Ga<sub>2</sub>O<sub>3</sub>(0001) [R-3c] with a Zr(10-10) [P6<sub>3</sub>/mmc] overlayer was studied in ML-r²SCAN+rVV10 with HSE06 band edges (remark: this method failed a lab check), where its electron barrier equals 0.41 eV. P63/mmc Sr(0001) on Pnma YAlO3(110) was studied in ML-r²SCAN+rVV10 with HSE06 band edges (remark: this method failed a lab check), where its electron barrier equals 2.45 eV.